Machine-learning estimates, not calculations

Calculations on C on Ge's site next to Se on Ge's site in diamond-cubic Ge (space group Fd-3m) with estimated HSE06 yield a pair binding energy (positive = bound) for C_Ge^{×} + Se_Ge^{••} + e⁻ → (C_Ge-Se_Ge)^{•} of 0.19 eV.
With ML-predicted HSE06, we obtain for the P_Si–H_i complex in α-quartz SiO2 (space group P3221, #154) a pair binding energy (positive = bound) for neutral pair from neutral constituents of 4.17 eV.
Calculations on Mn on Zn's site next to Sn on In's site in InGaZnO4 (space group P2/m) (an ordered alloy) with surrogate HSE06 yield a pair binding energy (positive = bound) for Mn_Zn^{••} + Sn_In^{•} → (Mn_Zn-Sn_In)^{•••} of -0.62 eV.
With estimated HSE06, we obtain for Sn on Ge's site next to interstitial Li in α-quartz GeO2 (space group P3121) a pair binding energy (positive = bound) for Sn_Ge^{×} + Li_i′ → (Sn_Ge-Li_i)′ of 1.49 eV.
Calculations on the Al_Si–Sb_Si complex in 3C-SiC (space group F-43m, #216) with ML-HSE06 yield a pair binding energy (positive = bound) for p-type limit, EF = Ev of 0.18 eV.
Calculations on a vacancy of B next to interstitial Ni in BN (space group F-43m) with ML-estimated HSE06 yield a pair binding energy (positive = bound) for Vac_B′′ + Ni_i^{•} → (Vac_B-Ni_i)′ of 6.01 eV.
Calculations on the Nb_Zr–Cu_i complex in monoclinic ZrO2 with estimated HSE06 yield a pair binding energy (positive = bound) for Nb_Zr^{×} + Cu_i^{•} → (Nb_Zr-Cu_i)^{•} of 0.31 eV.
Calculations on Si on Be's site next to a vacancy of O in wurtzite BeO (space group P63mc) with ML-predicted HSE06 yield a pair binding energy (positive = bound) for Si_Be^{••} + Vac_O^{••} → (Si_Be-Vac_O)^{••••} of -2.78 eV.
With ML-predicted HSE06, we obtain for O-site N neighboring a vanadium interstitial in monoclinic HfO2 a pair binding energy (positive = bound) for N_O^{•} + vanadium_i^{•••} → (N_O-vanadium_i)^{••••} of 0.17 eV.
With ML-HSE06, we obtain for the C_O–O_i complex in corundum (Al2O3) a pair binding energy (positive = bound) for neutral pair from neutral constituents of 3.3 eV.
With estimated HSE06, we obtain for the As_Mg–N_O complex in MgO (magnesium oxide) a pair binding energy (positive = bound) for As_Mg^{•} + N_O′ → (As_Mg-N_O)^{×} of 1.81 eV.
Calculations on the Sr_Si–Cl_i complex in zircon (ZrSiO4) with ML-predicted HSE06 yield a pair binding energy (positive = bound) for p-type limit, EF = Ev of -0.05 eV.